Predictions of a model fitted to DFT for possibly hypothetical materials:

Sc2Si2Mo2PdRh2 in Cm by ML-r2SCAN => lowest plasmon 17.7 eV
Au8Ge2V in C2/m by ML-r2SCAN => lowest plasmon 11.7 eV
Ta3Ag2N in P4_132 by ML-r2SCAN => lowest plasmon 16.9 eV
La2Tl2V3Ga3 in R3m by ML-r2SCAN => lowest plasmon 13.0 eV
RbAg3Te3 in P6_3/m by ML-r²SCAN+rVV10 => lowest plasmon 1.6 eV
CaAu2Ga2 in I4/mmm by ML-r2SCAN => lowest plasmon 11.6 eV
La2Ni4GeAs3 in P4mm by ML-r2SCAN => lowest plasmon 15.3 eV
K3Ba4LaZn16 in P4/mmm by ML-r2SCAN => lowest plasmon 9.4 eV